Machine-learning estimates, not calculations

α-quartz SiO2 (P3221), Mg on Si's site next to P on O's site by estimated hybrid DFT (HSE06) (remark: shallow levels aren't counted) => (1+/3+) defect level above the top of the valence band 1.87 eV
hexagonal GaN, arsenic-hafnium pair (As_N–Hf_Ga) by estimated hybrid DFT (HSE06) (remark: shallow levels aren't counted) => (1+/2+) defect level above the top of the valence band 0.04 eV
Si₂N₂O (Cmc2₁), cadmium-gallium pair (Cd_Si–Ga_O) by ML-hybrid DFT (HSE06) (remark: shallow levels aren't counted) => (2-/1-) defect level above the top of the valence band 4.54 eV
HfSiO4 (I41/amd), Be on Si's site next to I on O's site by ML-estimated hybrid DFT (HSE06) (remark: shallow levels aren't counted) => (3+/4+) defect level above the top of the valence band 0.49 eV
theta-Al₂O₃ (C2/m), arsenic-iron pair (As_Al–Feᵢ) by ML-predicted hybrid DFT (HSE06) (remark: shallow levels aren't counted) => acceptor ionization energy (1-/0) 5.39 eV
zinc-blende ZnSe (F4̄3m), fluorine-vacancy pair (F_Se–V_Se) by surrogate hybrid DFT (HSE06) (remark: shallow levels aren't counted) => (1+/3+) defect level above the top of the valence band 1.03 eV
cubic yttria, complex formed by Mn substituting for Y and Si substituting for Y by ML-estimated hybrid DFT (HSE06) (remark: shallow levels aren't counted) => (1+/2+) defect level above the top of the valence band 1.59 eV
HfZrO4 (Pc), Be on Hf's site next to a vacancy of O, an ordered alloy by ML-estimated hybrid DFT (HSE06) (remark: shallow levels aren't counted) => acceptor ionization energy (1-/0) 4.62 eV
4H-SiC, chromium-nitrogen pair (Cr_Si–Nᵢ) by ML-predicted hybrid DFT (HSE06) (remark: shallow levels aren't counted) => (0/1+) defect level above the top of the valence band 0.95 eV
rhombohedral LaAlO3 (R-3c), Ca on La's site next to interstitial Fe by surrogate hybrid DFT (HSE06) (remark: shallow levels aren't counted) => (1+/2+) defect level above the top of the valence band 1.73 eV
monoclinic HfO2 (P21/c), Ta on Hf's site next to interstitial Fe by ML-estimated hybrid DFT (HSE06) (remark: shallow levels aren't counted) => (1+/2+) defect level above the top of the valence band 3.26 eV
c-Si, niobium-chromium pair (Nb_Si–Crᵢ) by ML-predicted hybrid DFT (HSE06) (remark: shallow levels aren't counted) => (1+/2+) defect level above the top of the valence band 0.25 eV